These calculated values have been blurred a little, so none is exact

crystal, case, theory, transition level above valence band (+4/+3) [eV]
ferroelectric orthorhombic HfO2, Ta-N pair (TaHf–NO), approximate DFT-HSE06, 1.09